Machine-learning estimates, not calculations

| formula | space group | case | functional | remark | result |
|---|---|---|---|---|---|
| 2H-WS$_2$ | - | Mn–S defect pair ($\mathrm{Mn_{i}}$–$\mathrm{S_{i}}$) | surrogate HSE06 hybrid DFT | - | association energy (positive = bound) for ($\mathrm{Mn_{i}}$-$\mathrm{S_{i}}$)$^{×}$ from $\mathrm{Mn_{i}}^{×}$ + $\mathrm{S_{i}}^{×}$ 1.11 eV |
| monoclinic HfO$_2$ | - | As–Ta defect pair ($\mathrm{As_{Hf}}$–$\mathrm{Ta_{Hf}}$) | ML-HSE06 hybrid DFT | shallow levels aren't counted | ε(-3/-4) − E$_v$ 5.65 eV |
| m-ZrO$_2$ | - | Cd–Nb defect pair ($\mathrm{Cd_{Zr}}$–$\mathrm{Nb_{Zr}}$) | surrogate HSE06 hybrid DFT | - | association energy (positive = bound) for ($\mathrm{Cd_{Zr}}$-$\mathrm{Nb_{Zr}}$)′ from $\mathrm{Cd_{Zr}}$′′ + $\mathrm{Nb_{Zr}}^{•}$ 0.6 eV |
| HfZrO4 | Pc | Ge on Zr's site next to Y on Zr's site, an ordered alloy | estimated HSE06 hybrid DFT | shallow levels aren't counted | ε(+1/0) − E$_v$ 0.58 eV |
| cubic Sc$_2$O$_3$ | Ia-3 | Zr–H defect pair ($\mathrm{Zr_{Sc}}$–$\mathrm{H_{i}}$) | ML-HSE06 hybrid DFT | - | association energy (positive = bound) for ($\mathrm{Zr_{Sc}}$-$\mathrm{H_{i}}$)$^{×}$ from $\mathrm{Zr_{Sc}}^{•}$ + $\mathrm{H_{i}}$′ 0.56 eV |
| rocksalt MgO | - | Ni–K defect pair ($\mathrm{Ni_{Mg}}$–$\mathrm{K_{i}}$) | surrogate HSE06 hybrid DFT | shallow levels aren't counted | ε(+2/+1) − E$_v$ 0.9 eV |
| rutile SnO$_2$ | - | As–As defect pair ($\mathrm{As_{Sn}}$–$\mathrm{As_{Sn}}$) | ML-estimated HSE06 hybrid DFT | - | association energy (positive = bound) for neutral defects 0.85 eV |
| 2H-WSe$_2$ | - | Cl–Sc defect pair ($\mathrm{Cl_{Se}}$–$\mathrm{Sc_{W}}$) | ML-estimated HSE06 hybrid DFT | - | association energy (positive = bound) for Fermi energy at mid-gap 1.54 eV |
| C | Fd-3m | Al on C's site next to interstitial vanadium (V, which isn't a vacancy) | ML-HSE06 hybrid DFT | - | association energy (positive = bound) for ($\mathrm{Al_{C}}$-$\mathrm{vanadium_{i}}$)$^{••}$ from $\mathrm{Al_{C}}^{×}$ + $\mathrm{vanadium_{i}}^{••}$ 2.32 eV |
| zircon-type HfSiO$_4$ | - | Zn–vacancy defect pair ($\mathrm{Zn_{Si}}$–$\mathrm{V_{Si}}$) | ML-predicted HSE06 hybrid DFT | - | association energy (positive = bound) for ($\mathrm{Zn_{Si}}$-$\mathrm{V_{Si}}$)′ from $\mathrm{Zn_{Si}}$′ + $\mathrm{V_{Si}}^{×}$ 0.87 eV |
| wurtzite ZnO | P6$_3$mc | Te–H defect pair ($\mathrm{Te_{O}}$–$\mathrm{H_{i}}$) | estimated HSE06 hybrid DFT | - | association energy (positive = bound) for ($\mathrm{Te_{O}}$-$\mathrm{H_{i}}$)$^{••}$ from $\mathrm{Te_{O}}^{•}$ + $\mathrm{H_{i}}^{•}$ -0.23 eV |
| InGaZnO$_4$ | P2/m | Li–Ti defect pair ($\mathrm{Li_{Zn}}$–$\mathrm{Ti_{Zn}}$), compositionally ordered alloy | ML-HSE06 hybrid DFT | - | association energy (positive = bound) for neutral defects 3.26 eV |
| h-BN | P6$_3$/mmc | vacancy–Cr defect pair ($\mathrm{V_{N}}$–$\mathrm{Cr_{i}}$) | ML-estimated HSE06 hybrid DFT | - | association energy (positive = bound) for ($\mathrm{V_{N}}$-$\mathrm{Cr_{i}}$)$^{×}$ from $\mathrm{V_{N}}^{×}$ + $\mathrm{Cr_{i}}^{×}$ 4.11 eV |
| zincblende AlAs | - | Hf–F defect pair ($\mathrm{Hf_{Al}}$–$\mathrm{F_{i}}$) | ML-HSE06 hybrid DFT | shallow levels aren't counted | ε(+2/0) − E$_v$ 0.18 eV |
| 4H-SiC | P6$_3$mc | Ti–Li defect pair ($\mathrm{Ti_{Si}}$–$\mathrm{Li_{i}}$) | surrogate HSE06 hybrid DFT | - | association energy (positive = bound) for ($\mathrm{Ti_{Si}}$-$\mathrm{Li_{i}}$)$^{•}$ from $\mathrm{Ti_{Si}}^{×}$ + $\mathrm{Li_{i}}^{•}$ 0.48 eV |
| LiTaO$_3$ | R3c | interstitial Ge ($\mathrm{Ge_{i}}$) diffusion, rhombohedral, q=+2 | ML-estimated r2SCAN meta-GGA | - | migration barrier 1.34 eV |
| rhombohedral perovskite LaAlO$_3$ | - | Ga–W defect pair ($\mathrm{Ga_{La}}$–$\mathrm{W_{Al}}$) | ML-HSE06 hybrid DFT | shallow levels aren't counted | E$_c$ − ε(-1/-2) 0.56 eV |
| ZnTe | F-43m | $\mathrm{V_{Zn}}$-mediated $\mathrm{Sn_{Zn}}$ diffusion, zinc-blende, q=-2 | surrogate r2SCAN meta-GGA | - | migration barrier 1.5 eV |
| diamond cubic Si | Fd-3m | Br–C defect pair ($\mathrm{Br_{Si}}$–$\mathrm{C_{Si}}$) | ML-HSE06 hybrid DFT | - | association energy (positive = bound) for neutral defects 0.97 eV |
| zircon-type ZrSiO$_4$ | - | B–I defect pair ($\mathrm{B_{Si}}$–$\mathrm{I_{O}}$) | estimated HSE06 hybrid DFT | - | association energy (positive = bound) for neutral defects 6.31 eV |
| zinc-blende GaP | F-43m | Be on Ga's site next to Mo on Ga's site | ML-estimated HSE06 hybrid DFT | - | association energy (positive = bound) for ($\mathrm{Be_{Ga}}$-$\mathrm{Mo_{Ga}}$)$^{×}$ from $\mathrm{Be_{Ga}}$′ + $\mathrm{Mo_{Ga}}^{•}$ 0.41 eV |
| C-type Y$_2$O$_3$ | - | Na–S defect pair ($\mathrm{Na_{Y}}$–$\mathrm{S_{O}}$) | ML-predicted HSE06 hybrid DFT | - | association energy (positive = bound) for ($\mathrm{Na_{Y}}$-$\mathrm{S_{O}}$)$^{••••}$ from $\mathrm{Na_{Y}}^{×}$ + $\mathrm{S_{O}}^{••••}$ 3.47 eV |
| diamond-cubic Ge | - | As–Co defect pair ($\mathrm{As_{Ge}}$–$\mathrm{Co_{Ge}}$) | estimated HSE06 hybrid DFT | - | association energy (positive = bound) for ($\mathrm{As_{Ge}}$-$\mathrm{Co_{Ge}}$)$^{•}$ from $\mathrm{As_{Ge}}^{•}$ + $\mathrm{Co_{Ge}}^{×}$ 0.28 eV |
| alpha-quartz GeO$_2$ | P3$_1$21 | Mg–F defect pair ($\mathrm{Mg_{Ge}}$–$\mathrm{F_{i}}$) | ML-predicted HSE06 hybrid DFT | - | association energy (positive = bound) for ($\mathrm{Mg_{Ge}}$-$\mathrm{F_{i}}$)$^{×}$ from $\mathrm{Mg_{Ge}}^{×}$ + $\mathrm{F_{i}}^{×}$ 1.45 eV |